Surrogate-model predictions

ML-HSE06 gives O on F's site next to P on F's site in CaF2 (Fm-3m) a reaction energy gain for O_F(0) + P_F(+3) → O_F–P_F(+3) of 3.65 eV. ML-estimated HSE06 gives a nearest-neighbor pair of Y replacing a Zr atom and W at a Zr site in monoclinic ZrO2 a binding energy (positive if they attract) (between neutral defects) of 3.36 eV. ML-HSE06 gives substitutional Si on the Al site immediately neighbouring a single Ta atom replacing Al in zinc-blende AlAs a binding energy (positive if they attract) (Si_Al(+1) + Ta_Al(+2) → Si_Al–Ta_Al(+3)) of -0.66 eV. surrogate HSE06 predicts that Li on Al's site next to Mn on Al's site in wurtzite AlN has a complex binding energy for total charge +1 of 1.03 eV. surrogate HSE06 gives Y on the Zr sublattice directly beside a vacant Zr site in HfZrO4 (Pc) (an ordered alloy) a binding energy (positive if they attract) (Fermi level at mid-gap) of -0.43 eV. ML-predicted hybrid DFT (HSE06) gives a Si-on-Zn substitution next to the vanadium interstitial in ZnO an E_b (Si_Zn^{••} + vanadium_i^{•••} → (Si_Zn-vanadium_i)^{•••••}, positive if bound) of -2.26 eV. ML-predicted HSE06 gives K at an interstitial site directly beside interstitial C in wurtzite GaN a binding energy of the pair in charge state +2 of -0.08 eV. ML-HSE06 predicts that a H atom at an interstitial site beside Mg in place of one Be atom in wurtzite BeO (P63mc) has a binding energy associated with Mg_Be(-2) + H_i(-1) → Mg_Be–H_i(-3) of -0.28 eV. ML-estimated HSE06 predicts that Nb substituting for Si next to a single O vacancy in hafnon, HfSiO4 has a neutral binding energy of 1.46 eV. estimated HSE06 predicts that the Li_Al-V_La complex in rhombohedral LaAlO3 has a pair binding energy for a Fermi level at the valence band's top of 0.77 eV. ML-predicted HSE06 gives an extra, interstitial Li atom paired with a Ni_i interstitial in monoclinic HfO2 (P21/c) a binding energy in the neutral charge state of 0.63 eV. ML-estimated HSE06 gives one Fe atom in place of a host Ge atom next to the Fe_i defect in rutile GeO2 (P42/mnm) a binding energy associated with Fe_Ge(-1) + Fe_i(+2) → Fe_Ge–Fe_i(+1) of 1.56 eV. surrogate HSE06 gives a nearest-neighbor pair of a Sc_In substitution and Hf at an In site in bixbyite In2O3 (Ia-3) an energy released by the reaction Hf_In(+1) + Sc_In(0) → Hf_In–Sc_In(+1) of 0.08 eV. ML-predicted HSE06 gives a Te_O substitution beside lanthanum at a tin site in tetragonal rutile SnO2 a binding energy associated with La_Sn(-1) + Te_O(+4) → La_Sn–Te_O(+3) of 2.74 eV. ML-predicted HSE06 predicts that a chlorine atom at an interstitial site beside arsenic substituting for carbon in 4H-SiC (P63mc) has a neutral-state association energy of 2.03 eV. ML-HSE06 predicts that the As_Ti-Ge_Ti pair in tetragonal SrTiO3 has a pair binding energy at total charge -1 of -0.04 eV. estimated HSE06 gives the 1NN complex of one Fe atom in an interstitial position with K at a site normally held by Si in zircon-type ZrSiO4 a binding energy (positive if they attract) (K_Si(+1) + Fe_i(+2) → K_Si–Fe_i(+3)) of 1.19 eV. estimated HSE06 gives Si on the O site beside N on the O site in theta-Al2O3 a binding energy of the pair in charge state -2 of -0.24 eV. ML-estimated hybrid DFT (HSE06) predicts that a Li dopant on an In site adjacent to a vanadium interstitial in CuAu-I ordered InGaAs2 (P-4m2) (ordered mixed crystal) has a binding energy (energy released on pairing) for neutral pair from neutral constituents of 2.55 eV. ML-estimated HSE06 predicts that a Mn_i interstitial beside Sn at a W site in 2H-WSe2 has an energy lowering upon pairing, Sn_W(-2) + Mn_i(+2) → Sn_W–Mn_i(0) of 1.78 eV. surrogate HSE06 predicts that Mn on Cd's site next to a vacancy of Te in zinc-blende CdTe has a binding energy, neutral complex from neutral partners of 0.46 eV. ML-predicted HSE06 predicts that a Co interstitial beside a Ga_Mg substitution in rock-salt MgO has an energy gain upon Ga_Mg(-1) + Co_i(-1) → Ga_Mg–Co_i(-2) of 0.53 eV. estimated HSE06 gives a complex of Fe replacing a Si atom and an I atom occupying a N site in β-Si3N4 a complex binding energy with E_F at mid-gap of 2.35 eV. ML-HSE06 gives a nearest-neighbor pair of a W_Zn substitution and a germanium atom occupying a zinc site in zinc-blende ZnTe a binding energy of the pair in charge state +1 of 0.21 eV.